Compound & Functional & Remark & Band offset CBM(insulator) − CBM(semiconductor) [eV] \\
\hline
4H-SiC–amorphous Sm$_{0.8}$Al$_{0.2}$O$_{1.5}$ interface & ML-r2SCAN with hybrid band edges & a learned potential made the glass; this method failed a lab check; 4f levels left out & 0.2 \\
amorphous P0.8In0.2O2.3 on AlGaAs2 & ML-r2SCAN with hybrid band edges & a learned potential made the glass; this method failed a lab check & 1.9 \\
GaN–amorphous Ta$_{0.8}$Ba$_{0.2}$Te$_{2.2}$ interface & ML-r2SCAN with hybrid band edges & a learned potential made the glass; this method failed a lab check & 0.9 \\
Si–amorphous Nb$_{0.9}$Y$_{0.1}$O$_{2.4}$ interface & ML-r2SCAN with hybrid band edges & a learned potential made the glass; this method failed a lab check & 0.2 \\
amorphous La0.6Mg0.4O0.79N0.34 on monolayer WSe2 & ML-r2SCAN with hybrid band edges & a learned potential made the glass; this method failed a lab check & 2.0 \\
Ge–amorphous Mg$_{0.6}$Al$_{0.4}$O$_{1.2}$ interface & ML-r2SCAN with hybrid band edges & a learned potential made the glass; this method failed a lab check & 2.5 \\
GaN–amorphous In$_{0.7}$Ti$_{0.3}$ON$_{0.43}$ interface & ML-r2SCAN with hybrid band edges & a learned potential made the glass; this method failed a lab check & -0.9 \\
amorphous Tm0.7Sc0.3O1.5 on GaN & ML-r2SCAN with hybrid band edges & a learned potential made the glass; this method failed a lab check; 4f levels left out & 1.5 \\